zirconium-indium-germanium-antimony amorphous alloy (54 at.% Zr, 13 at.% In, 27 at.% Ge and 6 at.% Sb) by ML-r2SCAN+rVV10 (remark: a learned potential made the glass) → ρ 6.78 g/cm3
Ni₈Ga₂VAlLa in I4/mmm by ML-r2SCAN+rVV10 → predicted bandgap energy 0.00 eV